Estimates, from a fitted model

Columns: ML-estimated elastic constant C11 [gigapascals]; ML-estimated enthalpy of formation [eV/at.]; ML-estimated hardness H [GPa]; ML-estimated melting point [K]; ML-estimated bulk modulus [GPa]
ZnBrF, 75 -1.85 1.19 820 32.4
Fe0.78Mn0.22, 190 0.01 3.53 1600 138
ZnBi2O4, 90 -1.36 3.28 1100 57
Pb0.5Bi1.5Pd, 100 -0.24 2.24 780 68
TbB4Al8, 230 -0.27 9.3 1500 116
Na0.95Cs0.05Cl, 48 -2.14 0.189 1000 24.3
YAuGe0.06Sn0.94, 150 -0.86 4.15 1600 87
F2, 6.3 -0.22 0.52 78 4.01
Na7Gd2Br13, 31 -1.96 0.62 840 18.6
SGaCu2, 140 -0.37 2.24 1000 87
Ta0.38W0.62, 410 -0.09 6.3 3300 268
Pd0.04Sb0.96, 90 -0.06 1.22 720 47.6
Ce0.1Gd0.9, 62 -0.09 0.73 1400 35.6
TaB12, 470 -0.16 27.6 2300 254
HoAsS4, 80 -1.00 2.37 1200 44.8
B0.6Al0.4N, 521 -1.36 28.3 1900 261